Learned estimates of DFT results for real and hypothetical materials.

fluorite-type calcium fluoride (110) with an iridium (111) overlayer; ML-r²SCAN+rVV10 with HSE06 band edges; electron barrier 5.15 eV
Cu3Ga (Fm-3m), (110) surface; ML-RPBE; adsorption energy of OH by RPBE 0.22 eV
Zr3Ga2 in contact with Ga2AsP (001); ML-r2SCAN; interface energy -0.28 J/m²
boron nitride (0001) (layered boron nitride type) with a gallium (010) overlayer; ML-r²SCAN+rVV10 (remark: this method failed a lab check); work of separation 0.28 J/m²
P63/mmc Pt2B(0001) on R-3m CuInO2(01-12); ML-r²SCAN+rVV10 with HSE06 band edges (remark: this method failed a lab check); electron barrier 0.59 eV
HfSn in contact with germanium (110); ML-r2SCAN; interface energy 0.31 J/m²
Ga1 Mg1 Mn2 O6 (P1); ML-r²SCAN+U; formation energy -2.18 eV per atom
As1 Cd1 S2 Sb1 (Imma); ML-r²SCAN+rVV10; estimated band gap 0.16 eV
Cu2 Fe1 Ni1 O12 Sr2 Zn2 (R-3); ML-r2SCAN (remark: without LO-TO splitting); highest zone-center phonon frequency 677 cm⁻¹
Y5Pt7Se2 (I4/mmm), Y and Pt on each other's sites, charge: 0; ML-r2SCAN; energy to exchange two nearby atoms 3.20 eV
lead titanate/PbZr0.5Ti0.5O3, coherently strained to (001)-oriented BiAl0.75Sc0.25O3; an ML model of a dielectric-dependent hybrid+SOC (remark: this method failed a lab check); hole barrier from the first layer into the second 0.12 eV
amorphous As71Ga14Zn15 oxide; ML-r²SCAN+rVV10 (remark: a learned potential made the glass); density 4.32 g/cm³
NaInSnS4 (I-4), S on Sn's site, in the growth that favours it most; ML-r²SCAN+rVV10 with HSE06 band edges (remark: further charges may be stable); formation energy with Fermi level in mid gap 2.00 eV
Mo7 Pd1 Rh1 (I4/mmm); ML-r2SCAN; shear modulus 104 GPa
Ca3 Se4 Sn1 (Pm-3m); ML-r²SCAN+rVV10; estimated band gap 0.43 eV
amorphous silicon yttrium scandium oxynitride (Si0.45Y0.32Sc0.23O1.233N0.328); ML-r2SCAN (remark: a learned potential made the glass); formation energy -2.96 eV/atom